Estimated by a model fitted to DFT

formula, case, functional, remark, location of ε(+2/+1) above the valence band edge [eV]
α-Al2O3, Sr_Al-K_i pair, ML-estimated HSE06, shallow levels aren't counted, 0.53